All values below are estimates from a machine-learned model of what the named method would give, not calculations or measurements. Some random noise has been added.

The ML-estimated r2SCAN+rVV10 work of separation after relaxation for a film of Co(0001) on lithiophosphate-type Li3PO4(110) with an amount of C equivalent to 1/4 ML at the interface (remark: this method failed a lab check: a work of adhesion's change between two substrates) is 0.4 J/m².
At the ML-estimated r2SCAN level, the bulk-to-interface segregation energy for P at a site normally held by Si where amorphous Ga0.9Al0.1O1.5 meets Si(001) (remark: an idealized interface; a learned potential made the glass) is -0.8 eV.
ML-estimated r2SCAN puts the interfacial segregation energy (energy at the preferred interface site, taking the semiconductor interior as zero) for N occupying one Si site at the plane of contact between Ti2Pd3 (relaxed from COD 1522188) and Si(001) (remark: an idealized interface) at -2.9 eV.
For HfZrO4 (Pc) containing an extra Mn atom between lattice sites and Se substituting for O as nearest neighbours (remark: all defects neutral), we find the ML-estimated HSE06 binding energy to be about -0.57 eV.
In the case of the Ru(0001)/V-ended aluminium diboride-type VB2(0001) interface after the addition of 3.7e14 Ti atoms per square centimetre (remark: not checked against measurements), the relaxed adhesion energy (work per area to split the interface, minimized over which surface keeps the impurity) from ML-estimated r2SCAN is about 4.2 J/m².
Using ML-estimated r2SCAN+rVV10, we find that the relaxed work of separation (cost per unit area of detaching the film, with the impurity on the more favourable face) for HfC(110) (rock salt structure) covered first with 0.92 ML of Ti and then with Al(001) (remark: this method has passed no lab check, and failed one on pairs that react) is 3.8 J/m².
Turning to Hf0.5Zr0.5O2 in hafnia's polar orthorhombic form, with Hf and Zr in alternate (001) planes with Ta at a site normally held by Hf sitting right next to F occupying one O site, the ML-estimated HSE06 neutral-pair binding energy (positive when the pair is more stable than its separate neutral parts) amounts to 0.9 eV.
We report the ML-estimated HSE06 binding energy (separated minus paired, all defects neutral) for the first-neighbour pair formed by O on the Si sublattice and the Cu interstitial in silicon as 1.67 eV.
If you need the association energy (energy released on pairing, with all species neutral) for the first-neighbour pair formed by an interstitial Zn atom and S at an interstitial site in SiGe, ordered as zinc blende (the real alloy is random), ML-estimated HSE06 gives 1.1 eV.
Turning to the nearest-neighbour pair of O on a host lattice site and Al substituting for Ge in Ge, the ML-estimated HSE06 pair binding energy (energy of the isolated neutral defects minus that of the neutral pair) amounts to about 1.5 eV.
Here the relaxed work of separation (cost per unit area of detaching the film, with the impurity on the more favourable face) for W(110) on Pd2Si(0001) (Fe2P structure) with an amount of C equivalent to 3/4 ML between them (remark: this method has passed no lab check, and failed one on pairs that react) is given by ML-estimated r2SCAN+rVV10 as about 2.3 J/m².
The ML-estimated HSE06 value of the neutral binding energy (referenced to the two isolated neutral defects, positive if pairing is favoured) for the first-neighbour pair formed by the B-on-Ti substitution and C substituting for O in rutile TiO2 is about 2.9 eV.
The ML-estimated r2SCAN number for the interfacial segregation energy (energy at the preferred interface site, taking the semiconductor interior as zero) of Ge occupying one Si site where Cd meets Si(111) (remark: an idealized interface) is about 0.15 eV.
If ML-estimated r2SCAN+rVV10 is used for the Ni(001)/X2 oxyorthosilicate-type Y2SiO5(001) interface with 3/4 ML of P (remark: this method failed a lab check: a work of adhesion's change between two substrates), the resulting relaxed separation work (lower of the values for leaving the impurity on the film or on the substrate) is about 1.2 J/m².
